Surrogate-model predictions

When a nearest-neighbor pair of a N interstitial and substitutional S on the O sublattice in polar orthorhombic HfO2 is calculated with ML-HSE06, the defect-pair binding energy for S_O(-2) + N_i(-1) → S_O–N_i(-3) is 0.52 eV.